Surrogate-model predictions

Crystal  Method  Remark  Work of separation [J/m²]
tetragonal Sn(100)/tetragonal KInTe₂(110) interface  ML-predicted r²SCAN+rVV10  this method failed a lab check: work of separation  0.55
P6/mmm YGa2(0001) on R3m MoS2(0001)  ML-predicted r²SCAN+rVV10  this method failed a lab check: work of separation  1.7
rhombohedral KLaTe₂(101̄4)/orthorhombic Cs₂P₃(001) interface  ML-predicted r²SCAN+rVV10  -  0.19
tetragonal Ba₂CaWO₆(110)/orthorhombic Bi₂TeO₆(110) interface  ML-predicted r²SCAN+rVV10  -  1.35
I41/amd YSi2(001) on Pa-3 PtP2(100)  ML-predicted r²SCAN+rVV10  this method failed a lab check: work of separation  2.11
face-centered cubic Rh(100)/orthorhombic Sb₂S₃(101) interface  ML-predicted r²SCAN+rVV10  this method failed a lab check: work of separation  2.85
tetragonal Hf₅Te₄(110)/cubic HoTl(100) interface  ML-predicted r²SCAN+rVV10  -  1.78
P63/mmc Cd(0001) on Pnma Ni2Si(100)  ML-predicted r²SCAN+rVV10  -  2.26
I4/m Zr5Te4(110) on P21/c ZrO2(110)  ML-predicted r²SCAN+rVV10  this method failed a lab check: work of separation  1.18
rhombohedral Ni₃C(101̄4)/cubic InSb(110) interface  ML-predicted r²SCAN+rVV10  this method failed a lab check: work of separation  2.92
rhombohedral InGaZnO₄(112̄0)/rhombohedral Ca₂PI(0001) interface  ML-predicted r²SCAN+rVV10  -  0.34
β-Co(111)/cubic LaPd₃(111) interface  ML-predicted r²SCAN+rVV10  -  2.81
I41md NbAs(101) on P-3m1 CaCd2Sb2(0001)  ML-predicted r²SCAN+rVV10  this method failed a lab check: work of separation  1.16
cubic YZn(111)/pyrite-type PdAs₂(111) interface  ML-predicted r²SCAN+rVV10  -  3.74
Pnma ZrPtGe(100) on P21/c Bi2O3(10-1)  ML-predicted r²SCAN+rVV10  this method failed a lab check: work of separation  3.29
tetragonal Sn(100)/monoclinic NbAs₂(201̄) interface  ML-predicted r²SCAN+rVV10  -  1.44